# Approximate values from a learned model for possibly hypothetical materials (not simulated directly)

monoclinic C21H16N2O (space group Cc, #9) by ML-r2SCAN+rVV10 => hole effective mass 9.7 m_0
Na3AgTeS (space group C2) by ML-r2SCAN+rVV10 => hole effective mass 1.00 m_0
C12H16Br2CuP4O2 (space group P21/c) by ML-r2SCAN+rVV10 => hole effective mass 12.9 m_0
Ga4V2O9 (space group C2/m) by ML-r2SCAN+U => hole effective mass 12.1 m_0
tetragonal LiTa3Ir4Sb4 (space group I-42m, #121) by ML-r2SCAN meta-GGA => hole effective mass 0.82 m_0
tetragonal Sr3SnSe4 (space group P4/mmm, #123) by ML-r2SCAN+rVV10 => hole effective mass 0.139 m_0
ZnFe4GaO8 (space group Cm) by ML-r2SCAN+U => hole effective mass 4.8 m_0
monoclinic MnPtO4 (space group P21/c, #14) by ML-r2SCAN+U => hole effective mass 2.80 m_0
monoclinic LuScTa2O8 (space group P2, #3) by ML-r2SCAN meta-GGA => hole effective mass 4.0 m_0
orthorhombic HfGe4O10 (space group Pbcn, #60) by ML-r2SCAN meta-GGA => hole effective mass 2.40 m_0
cubic GeTeS (space group P213, #198) by ML-HSE06 with spin-orbit coupling where it matters, averaged at 300 K, over all directions => HSE06 mean hole effective mass m_h* 1.31 m_0
tetragonal CaBeBCN (space group P4/mbm, #127) by ML-r2SCAN meta-GGA => hole effective mass 0.57 m_0